Rough figures, taken from calculations and perturbed at random

## theta-alumina, hafnium–hafnium defect pair (HfAl–HfAl)
approximate HSE06 results
E_bind (positive means attraction) for (Hf(Al)-Hf(Al))⁺ from Hf(Al)⁰ + Hf(Al)⁺: 0.64 eV

## monoclinic hafnium oxide, nitrogen–silicon defect pair (N(i)–Si(Hf))
approximate HSE06 results
remark: N_i can rearrange into a lower defect
E_bind (positive means attraction) for Fermi level at the host's own trapped hole's level: 2.65 eV

## 4H-silicon carbide [P6_3mc], carbon–arsenic defect pair (C(i)–As(Si))
approximate HSE06 results
E_bind (positive means attraction) for (As(Si)-C(i))³⁺ from As(Si)⁺ + C(i)²⁺: -1.2 eV

## wurtzite aluminum nitride [P6_3mc], zirconium–magnesium defect pair (ZrAl–MgAl)
approximate HSE06 results
E_bind (positive means attraction) for (Mg(Al)-Zr(Al))⁺ from Mg(Al)⁰ + Zr(Al)⁺: 0.74 eV

## β-Ga2O3 [C2/m], Ca on Ga's site next to Fe on Ga's site
approximate HSE06 results
E_bind (positive means attraction) for Fermi level in the middle of the gap: 0.28 eV

## rhombohedral perovskite lanthanum aluminate, hydrogen–hydrogen defect pair (H(i)–H(i))
approximate HSE06 results
E_bind (positive means attraction) for Fermi level in the middle of the gap: 0.09 eV

## ZB indium phosphide, tin–sulfur defect pair (SnIn–SP)
approximate HSE06 results
E_bind (positive means attraction) for Fermi level at the valence band maximum: -0.62 eV

## diamond (carbon), hydrogen–vacancy defect pair (H(i)–V(C))
approximate HSE06 results
E_bind (positive means attraction) for (V(C)-H(i))⁺ from V(C)⁰ + H(i)⁺: 4.92 eV